ML-DFT-r2SCAN predicts that Ti5NbIn6 in No. 71 has a plasma frequency ωp of 2.71 eV.
ML-DFT-r2SCAN predicts that NiRhPd in No. 146 has a plasma frequency ωp of 4.90 eV.
ML-DFT-r2SCAN predicts that SrSc3Ga3Cu3Au8 in No. 51 has a plasma frequency ωp of 3.87 eV.
ML-DFT-r2SCAN gives SrNiSi in No. 62 a plasma frequency ωp of 2.58 eV.